Surrogate-model predictions for materials that may not exist (not simulated directly).

Within ML-r²SCAN+rVV10, a-W₈₄N₁₆ (ρ = 2.384 g/cm³) (remark: a learned potential made the glass) is found to have an avg. bond length of 2.368 Å.
Within ML-DFT (r2SCAN), tetragonal V₅BaRb₄O₁₅Cl (P4, tetragonal) is found to have an effective hole mass parallel to the ab plane of 7.5 m0.